Machine-learning estimates for known or invented materials (not first-principles results)

Calculations on triclinic ordered PCBr0.25Cl1.75NO [No. 2] (T/K = 300) with ML-r2SCAN+U yield a κ_L (isotopically pure) of 0.9 W m⁻¹ K⁻¹.
Calculations on orthorhombic TiSbGe3 [No. 62] with ML-DFT-HSE06 yield a predicted band gap of 0.0 eV.
With ML-DFT-PBEsol, we obtain for the (110) surface of LaInSnGe [Pmmm] a work function φ of 3.7 eV.
With ML-r2SCAN+rVV10, we obtain for a-S-P (17 at.% P, balance S) (remark: a learned potential made the glass) a formation energy E_f of -0.1 eV atom⁻¹.
With ML-r2SCAN+rVV10, we obtain for AgMg(110) on VSi2(0001) (C40 structure) (remark: this method failed a lab check) a work of separation (WoS) of 2.1 J m⁻².
With ML-PBE0, we obtain for a neutral O vacancy in Ca2CdTeO6 [P21/c] (O-rich) a formation enthalpy of 3.4 eV.
With ML-DFT-PBEsol, we obtain for hexagonal ordered ZrAs0.25P0.75 [No. 187] a predicted band gap of 0.0 eV.
With ML-r2SCAN+rVV10, we obtain for the V3S (110) [I-42m]/MgO (100) [Fm-3m] interface, lattice match 2 (remark: this method failed a lab check) a work of interfacial separation of 1.0 J m⁻².
Calculations on orthorhombic ZrNb3W4 [No. 71] with ML-DFT-r2SCAN yield a plasma energy of 6.5 eV.
With ML-r2SCAN+rVV10, we obtain for a-S-In-Ge (10 at.% In and 4 at.% Ge, balance S) (remark: a learned potential made the glass) a formation energy E_f of -0.1 eV atom⁻¹.
Calculations on sulfur in palladium at 450 K with ML-DFT-r2SCAN yield a ΔG_seg (bulk → GB) of -1.1 eV.
Calculations on monoclinic KBa2PaS5 [No. 8] with ML-DFT-HSE06 yield a predicted band gap of 2.8 eV.
With ML-r2SCAN+rVV10, we obtain for single-layer BiOCl contacted by Tl (0001) an unrelaxed work of separation W_sep of 0.3 J m⁻².
Calculations on the (112) surface of orthorhombic CuCrZrS4 [No. 74] (from the bulk band edges) with ML-r2SCAN+rVV10 yield an ionization energy of 5.5 eV.
With ML-r2SCAN with HSE06 band edges, we obtain for AuCu3 on diamond(111) (remark: this method failed a lab check) a Schottky barrier height for electrons of 4.2 eV.
With ML-DFT-r2SCAN, we obtain for a neutral Ti vacancy in Ti3O3N2 [Cmcm] (Ti-rich) a formation enthalpy of 9.1 eV.